Machine-learning estimates, not calculations

Compound  Functional  Work of separation (WoS) [J m-2]
Zn(0001) (P63/mmc)/HfB2(0001) (P6/mmm)  ML-estimated r²SCAN+rVV10  3.5